# Estimates from a network trained on simulations

amorphous Fe69Ni11Na8Bi12
functional: ML-DFT (r2SCAN)
remark: a learned potential made the glass; the modulus is about 15% above a fully relaxed glass's
Young modulus: 81 GPa

Si<sub>39</sub>S<sub>29</sub>B<sub>21</sub>Te<sub>11</sub> glass
functional: ML-r²SCAN+rVV10
remark: a learned potential made the glass
Young modulus: 44.8 GPa

amorphous Al50La42Hf8 oxide
functional: ML-r²SCAN+rVV10
remark: a learned potential made the glass
Young modulus: 100 GPa

In<sub>2</sub>O<sub>3</sub>-ZnO-B<sub>2</sub>O<sub>3</sub> glass (molar ratio 33.1:52.9:14)
functional: ML-r²SCAN+rVV10
remark: a learned potential made the glass
Young modulus: 95 GPa

Ge<sub>58</sub>Se<sub>30</sub>S<sub>12</sub> glass
functional: ML-r²SCAN+rVV10
remark: a learned potential made the glass
Young modulus: 40.9 GPa

amorphous Hf74La19Ta7 oxide
functional: ML-r²SCAN+rVV10
remark: a learned potential made the glass
Young modulus: 128 GPa

amorphous H50Si32N18 at 2.582 g/cm³
functional: ML-r²SCAN+rVV10
remark: a learned potential made the glass
Young modulus: 149 GPa

amorphous Hf66Ti17Zr10Al7 oxide
functional: ML-r²SCAN+rVV10
remark: a learned potential made the glass
Young modulus: 146 GPa